# Estimates from a network trained on simulations for real and hypothetical materials (not calculations)

compound & functional & φBn [eV] \\
\hline
interface between Ir(111) and Sc₂Si₂O₇(110) & ML-r2SCAN+rVV10 with HSE06 band edges & 2.47 \\